Estimates, from a fitted model

Columns: ML-estimated band gap [eV]; ML-estimated bulk modulus K [GPa]; ML-estimated Debye temperature [kelvin]
KSn0.8Pb1.2Br5 (space group I4/mcm, no. 140): 3.12 16 128
Ag1 Al1 S4 Zn2 (space group I-42m, no. 121): 3.21 75 311
Sr2MgSb2: 1.20 35 226
Te0.66S0.34 (space group P1, no. 1): 1.05 18 159
Ba2 O7 Sb2: 3.83 130 439
Li2SnHgSe4: 1.50 35 192
Hg3Bi2(OI4)2 (space group C2/m): 2.12 21 104
F4 O12 Ti1: 3.66 13 261